At the ML-r²SCAN+rVV10 level, a neutral V_Ag center in pirquitasite (Ag2ZnSnS4) (space group I-4) (Ag-rich) shows a defect formation energy of 1.00 eV.
According to ML-r²SCAN+rVV10, amorphous Ge49As14S29Te8 (remark: a learned potential made the glass) has a formation energy of -0.04 eV/atom.
At the ML-DFT-r2SCAN level, cryolite-type K3ErF6 (space group P21/c) shows a bulk modulus of 33.8 GPa.
At the ML-DFT-r2SCAN level, the (20-1) facet of monoclinic intermetallic CaLa2Au8 (space group C2/m) shows a work function of 3.86 eV.
At the ML-r²SCAN+rVV10 level, amorphous 51PbO·49ZnO (remark: a learned potential made the glass) shows a density of 7.40 g/cm³.
At the ML-HSE06 + SOC level, the Al0.75In0.25P/Ga0.8125Al0.1875As heterojunction, strained to Ge (110) (remark: this method failed a lab check) shows a hole barrier from the first layer into the second of -0.75 eV.
According to ML-DFT-HSE06, the (102) facet of tetragonal MgAl2GeN4 (space group I-42m) (from the bulk band edges) has an ionization potential of 6.60 eV.
At the ML-DFT-r2SCAN level, tetragonal TiRuC2 (titanium ruthenium carbide) (space group P41) shows a bulk modulus of 286 GPa.